Learned estimates of DFT results for possibly hypothetical materials (not first-principles results)

* MoCr4Pt3 in I4/mmm: ML-r²SCAN B0 178 GPa
* Ti3V3Ir2 in R32: ML-r²SCAN B0 206 GPa
* Cr12BP5 in P-62m: ML-r²SCAN B0 128 GPa
* ZnCo2Sr2 in Imma: ML-r²SCAN B0 42.8 GPa
* Zn2PdSi2 in C2/m: ML-r²SCAN B0 106 GPa
* RaCa7Mn8Te8O48 in R-3: ML-r²SCAN+rVV10 B0 114 GPa
* YAl in Pm-3m: ML-r²SCAN B0 67 GPa
* BeMo2CN2 in R3m: ML-LDA B0 343 GPa